At the ML-DFT (r2SCAN) level, ThAg$_2$As$_2$ in P$\bar{3}$m1, trigonal shows a m*$_{DOS}$ (electrons) of 1.69 m_0.

At the ML-DFT (r2SCAN) level, LiIn$_3$TeHN$_2$ in P$\bar{1}$, triclinic shows a m*$_{DOS}$ (electrons) of 0.35 m_0.

At the ML-r2SCAN+U level, SrLaCrSnO$_6$ in P1, triclinic shows a m*$_{DOS}$ (electrons) of 1.10 m_0.

According to ML-r2SCAN+rVV10, Li2TcI6 in R-3 has a m*$_{DOS}$ (electrons) of 5.6 m_0.